| compound | functional | remark | Schottky barrier height for electrons [eV] |
|---|---|---|---|
| Nb2Se9(001) contacted by Ta2Ni(110) | ML-r2SCAN+rVV10 with HSE06 band edges | this method failed a lab check | 0.6 |
| RbI(100) contacted by Mg(10-10) | ML-r2SCAN+rVV10 with HSE06 band edges | this method failed a lab check | 1.3 |